formula & symmetry & system & functional & E$_{form}$ [eV] \\
\hline
LuPd2 & P6/mmm & neutral Lu vacancy, Lu-rich & ML-r²SCAN & 3.62 \\
VNbF$_{6}$ & Fm$\bar{3}$m & neutral v$_\text{F}$ center, fluorine-rich environment & ML-r2SCAN+U & 6.26 \\
BaPdSe$_{2}$ & Cmcm & neutral V$_\text{Se}$ center, selenium-rich environment & ML-r²SCAN & 2.05 \\
Y$_{3}$Al$_{3}$FeO$_{2}$ & P1 & neutral V$_\text{O}$ center, oxygen-rich environment & ML-r²SCAN & 6.30 \\
Ca$_{5}$V$_{4}$Cr$_{2}$Si$_{3}$O$_{24}$ & P2$_{1}$/c & neutral v$_\text{O}$ center, oxygen-rich environment & ML-r²SCAN & 3.91 \\
Co$_{2}$Ga$_{7}$N$_{9}$ & P3m1 & neutral V$_\text{N}$ center, nitrogen-rich environment & ML-r²SCAN & 0.77 \\
Cs$_{20}$Li$_{2}$Cu$_{8}$GeNb$_{8}$MoTe$_{40}$ & C2 & neutral V$_\text{Cu}$ center, copper-rich environment & ML-r²SCAN & 1.17 \\
strontium tin ruthenium oxide (Sr3SnRuO7) & No. 107 & neutral oxygen vacancy defect (Vac_O), O-rich & ML-r²SCAN & 3.51 \\